Learned estimates of DFT results.

Q: What does ML-HSE06 + SOC give for an In$_{0.0625}$Al$_{0.4375}$Ga$_{0.5}$P/In$_{0.5}$Ga$_{0.5}$As heterostructure, (001) orientation, at the in-plane lattice constant of GaAs (remark: this method failed a lab check)?
A: The ΔE$_v$ (In$_{0.0625}$Al$_{0.4375}$Ga$_{0.5}$P relative to In$_{0.5}$Ga$_{0.5}$As) is -0.74 eV.

Task: estimate the ML-HSE06 + SOC result for an In$_{0.875}$Ga$_{0.125}$As/In$_{0.8125}$Ga$_{0.1875}$As$_{0.625}$Sb$_{0.375}$ heterostructure, (001) orientation, at the in-plane lattice constant of In$_{0.5}$Al$_{0.5}$As (remark: this method failed a lab check).
Answer: ΔE$_v$ (In$_{0.875}$Ga$_{0.125}$As relative to In$_{0.8125}$Ga$_{0.1875}$As$_{0.625}$Sb$_{0.375}$) -0.47 eV

Q: What does ML-HSE06 + SOC give for a Zn$_{0.1875}$Mg$_{0.8125}$S$_{0.75}$Te$_{0.25}$/Al$_{0.0625}$Ga$_{0.9375}$As$_{0.75}$Sb$_{0.25}$ heterostructure, (001) orientation, at the in-plane lattice constant of GaAs (remark: this method failed a lab check)?
A: The ΔE$_v$ (Zn$_{0.1875}$Mg$_{0.8125}$S$_{0.75}$Te$_{0.25}$ relative to Al$_{0.0625}$Ga$_{0.9375}$As$_{0.75}$Sb$_{0.25}$) is -1.47 eV.

Task: estimate the ML-HSE06 + SOC result for an In$_{0.75}$Al$_{0.25}$As/Hg$_{0.125}$Cd$_{0.875}$Se heterostructure, (001) orientation, at the in-plane lattice constant of ZnTe (remark: this method failed a lab check).
Answer: ΔE$_v$ (In$_{0.75}$Al$_{0.25}$As relative to Hg$_{0.125}$Cd$_{0.875}$Se) 0.60 eV

Task: estimate the ML-HSE06 + SOC result for an In$_{0.3125}$Ga$_{0.6875}$Sb/In$_{0.1875}$Al$_{0.3125}$Ga$_{0.5}$As$_{0.375}$Sb$_{0.625}$ heterostructure, (001) orientation, at the in-plane lattice constant of InAs$_{0.6875}$Sb$_{0.3125}$ (remark: this method failed a lab check).
Answer: ΔE$_v$ (In$_{0.3125}$Ga$_{0.6875}$Sb relative to In$_{0.1875}$Al$_{0.3125}$Ga$_{0.5}$As$_{0.375}$Sb$_{0.625}$) 0.18 eV

Q: What does ML-HSE06 + SOC give for In0.0625Al0.875Ga0.0625N/In0.0625Al0.9375N on GaN(0001) (remark: this method failed a lab check)?
A: The ΔE$_v$ (In$_{0.0625}$Al$_{0.875}$Ga$_{0.0625}$N relative to In$_{0.0625}$Al$_{0.9375}$N) is 0.02 eV.

Task: estimate the ML-HSE06 + SOC result for an Al$_{0.375}$Ga$_{0.625}$As$_{0.6875}$P$_{0.3125}$/Cd$_{0.25}$Mg$_{0.75}$S$_{0.75}$Se$_{0.25}$ heterostructure, (001) orientation, at the in-plane lattice constant of GaP (remark: this method failed a lab check).
Answer: ΔE$_v$ (Al$_{0.375}$Ga$_{0.625}$As$_{0.6875}$P$_{0.3125}$ relative to Cd$_{0.25}$Mg$_{0.75}$S$_{0.75}$Se$_{0.25}$) 1.67 eV

Task: estimate the ML-HSE06 + SOC result for In0.1875Ga0.8125As/In0.625Ga0.375P on GaAs(001) (remark: this method failed a lab check).
Answer: ΔE$_v$ (In$_{0.1875}$Ga$_{0.8125}$As relative to In$_{0.625}$Ga$_{0.375}$P) 0.50 eV

Q: What does ML-HSE06 + SOC give for an In$_{0.6875}$Ga$_{0.3125}$As/Al$_{0.25}$Ga$_{0.75}$As$_{0.5}$Sb$_{0.5}$ heterostructure, (001) orientation, at the in-plane lattice constant of In$_{0.1875}$Al$_{0.8125}$As (remark: this method failed a lab check)?
A: The ΔE$_v$ (In$_{0.6875}$Ga$_{0.3125}$As relative to Al$_{0.25}$Ga$_{0.75}$As$_{0.5}$Sb$_{0.5}$) is -0.26 eV.

Q: What does ML-HSE06 + SOC give for a ZnS$_{0.4375}$Te$_{0.5625}$/In$_{0.5625}$Al$_{0.3125}$Ga$_{0.125}$P heterostructure, (001) orientation, at the in-plane lattice constant of GaAs (remark: this method failed a lab check)?
A: The ΔE$_v$ (ZnS$_{0.4375}$Te$_{0.5625}$ relative to In$_{0.5625}$Al$_{0.3125}$Ga$_{0.125}$P) is 0.38 eV.

Q: What does ML-HSE06 + SOC give for Zn0.5625Cd0.4375S0.6875Se0.3125/Ge on GaAs(001) (remark: this method failed a lab check)?
A: The ΔE$_v$ (Zn$_{0.5625}$Cd$_{0.4375}$S$_{0.6875}$Se$_{0.3125}$ relative to Ge) is -1.77 eV.

Q: What does ML-HSE06 + SOC give for Si0.71875Ge0.21875Sn0.0625/In0.625Ga0.375P on Si0.40625Ge0.59375(001) (remark: this method failed a lab check)?
A: The ΔE$_v$ (Si$_{0.71875}$Ge$_{0.21875}$Sn$_{0.0625}$ relative to In$_{0.625}$Ga$_{0.375}$P) is 0.36 eV.

Q: What does ML-HSE06 + SOC give for Al0.5Ga0.5Sb/In0.0625Ga0.9375Sb on GaAs0.0625Sb0.9375(001) (remark: this method failed a lab check)?
A: The ΔE$_v$ (Al$_{0.5}$Ga$_{0.5}$Sb relative to In$_{0.0625}$Ga$_{0.9375}$Sb) is -0.24 eV.

Q: What does ML-HSE06 + SOC give for an In$_{0.5625}$Al$_{0.4375}$As$_{0.75}$Sb$_{0.25}$/InAs$_{0.5}$Sb$_{0.5}$ heterostructure, (001) orientation, at the in-plane lattice constant of InP (remark: this method failed a lab check)?
A: The ΔE$_v$ (In$_{0.5625}$Al$_{0.4375}$As$_{0.75}$Sb$_{0.25}$ relative to InAs$_{0.5}$Sb$_{0.5}$) is -0.57 eV.

Q: What does ML-HSE06 + SOC give for an Al$_{0.75}$Ga$_{0.25}$N/Mg$_{0.3125}$Zn$_{0.6875}$O heterostructure, (0001) orientation, at the in-plane lattice constant of GaN (remark: this method failed a lab check)?
A: The ΔE$_v$ (Al$_{0.75}$Ga$_{0.25}$N relative to Mg$_{0.3125}$Zn$_{0.6875}$O) is -0.22 eV.

Q: What does ML-HSE06 + SOC give for Al0.1875Ga0.8125Sb/InAs0.9375Sb0.0625 on InAs(001) (remark: this method failed a lab check)?
A: The ΔE$_v$ (Al$_{0.1875}$Ga$_{0.8125}$Sb relative to InAs$_{0.9375}$Sb$_{0.0625}$) is 0.44 eV.

Q: What does ML-HSE06 + SOC give for a Zn$_{0.375}$Cd$_{0.625}$Se/Hg$_{0.125}$Mg$_{0.875}$S heterostructure, (001) orientation, at the in-plane lattice constant of InP (remark: this method failed a lab check)?
A: The ΔE$_v$ (Zn$_{0.375}$Cd$_{0.625}$Se relative to Hg$_{0.125}$Mg$_{0.875}$S) is 0.99 eV.

Task: estimate the ML-HSE06 + SOC result for an In$_{0.3125}$Ga$_{0.6875}$As$_{0.3125}$Sb$_{0.6875}$/In$_{0.25}$Al$_{0.375}$Ga$_{0.375}$As heterostructure, (001) orientation, at the in-plane lattice constant of In$_{0.8125}$Al$_{0.1875}$As (remark: this method failed a lab check).
Answer: ΔE$_v$ (In$_{0.3125}$Ga$_{0.6875}$As$_{0.3125}$Sb$_{0.6875}$ relative to In$_{0.25}$Al$_{0.375}$Ga$_{0.375}$As) 0.58 eV

Q: What does ML-HSE06 + SOC give for In0.4375Ga0.5625As/In0.5Al0.5As on Zn0.125Mg0.875S(110) (remark: this method failed a lab check)?
A: The ΔE$_v$ (In$_{0.4375}$Ga$_{0.5625}$As relative to In$_{0.5}$Al$_{0.5}$As) is 0.29 eV.

Task: estimate the ML-HSE06 + SOC result for an In$_{0.6875}$Ga$_{0.3125}$As/In$_{0.5}$Al$_{0.5}$As heterostructure, (001) orientation, at the in-plane lattice constant of GaSb (remark: this method failed a lab check).
Answer: ΔE$_v$ (In$_{0.6875}$Ga$_{0.3125}$As relative to In$_{0.5}$Al$_{0.5}$As) 0.20 eV

Q: What does ML-HSE06 + SOC give for Zn0.6875Cd0.3125Se/Zn0.5625Mg0.4375S0.1875Se0.8125 on InP(110) (remark: this method failed a lab check)?
A: The ΔE$_v$ (Zn$_{0.6875}$Cd$_{0.3125}$Se relative to Zn$_{0.5625}$Mg$_{0.4375}$S$_{0.1875}$Se$_{0.8125}$) is 0.39 eV.

Task: estimate the ML-HSE06 + SOC result for an AlAs$_{0.6875}$Sb$_{0.3125}$/Si heterostructure, (001) orientation, at the in-plane lattice constant of GaAs (remark: this method failed a lab check).
Answer: ΔE$_v$ (AlAs$_{0.6875}$Sb$_{0.3125}$ relative to Si) 0.15 eV

Task: estimate the ML-HSE06 + SOC result for Al0.375Ga0.625P0.8125Sb0.1875/ZnS on ZnSe(001) (remark: this method failed a lab check).
Answer: ΔE$_v$ (Al$_{0.375}$Ga$_{0.625}$P$_{0.8125}$Sb$_{0.1875}$ relative to ZnS) 1.25 eV

Task: estimate the ML-HSE06 + SOC result for an In$_{0.3125}$Al$_{0.6875}$Sb/In$_{0.4375}$Al$_{0.4375}$Ga$_{0.125}$As heterostructure, (001) orientation, at the in-plane lattice constant of In$_{0.375}$Al$_{0.625}$Sb (remark: this method failed a lab check).
Answer: ΔE$_v$ (In$_{0.3125}$Al$_{0.6875}$Sb relative to In$_{0.4375}$Al$_{0.4375}$Ga$_{0.125}$As) 0.14 eV